Approximate values from a learned model (not simulated directly):

Within ML-r²SCAN and r²SCAN+rVV10, O9 P4 Rb4 S3 (Immm) is found to have a high-frequency dielectric constant of 2.54.
Within an ML model of the study of adsorption in HSE06+D4 (starting from r²SCAN's structures), a (110)-oriented surface of Ti-Mo-Pt compound Ti5MoPt2 (I4/mmm) is found to have an energy change on hydrogen adsorption using the HSE06 hybrid functional with Grimme's D4 dispersion of -1.33 eV.
the H-terminated diamond (110)–Pt3Si interface was studied in ML-r²SCAN with HSE06 band edges (remark: this method failed a lab check), where its electron injection barrier equals 4.91 eV.
Within ML-r2SCAN meta-GGA, O-doped Cu at 500 K is found to have a ΔG_seg (bulk → GB) of -0.87 eV.
A (110)-oriented surface of Ni2SnO4 (nickel tin oxide) (Fd-3m) (from the bulk band edges) was studied in ML-r²SCAN+U, where its valence band maximum below the vacuum level equals 6.32 eV.
the zircon-type zirconium silicate (100)/antimony (0001) interface was studied in ML-r²SCAN+rVV10 (remark: this method failed a lab check), where its work of separation equals 0.35 J/m2.
Within ML-r²SCAN+rVV10 with HSE06 band edges, a germanium selenide (100)/tin selenide (010) (Cmcm) heterostructure is found to have an Ev(GeSe) - Ev(SnSe) of -0.41 eV.
the AlGaN2 (10-10)–thallium interface was studied in ML-r2SCAN meta-GGA, where its γ_int equals 1.91 J/m2.
Within ML-r2SCAN meta-GGA, the Sc-Be compound ScBe6 (I4/mmm) is found to have a shear elastic modulus of 93 GPa.
Within ML-r²SCAN+rVV10, the (110) surface of K2NaAs (Cmcm) is found to have a valence band maximum below the vacuum level of 2.34 eV.
Within ML-r²SCAN+rVV10, the C16H12Cl2CoN8 (001) surface (P-1) is found to have a valence band maximum below the vacuum level of 5.46 eV.
a-Al0.76Si0.24O1.389N0.154 was studied in ML-r2SCAN meta-GGA (remark: a learned potential made the glass), where its E_form equals -2.85 eV/atom.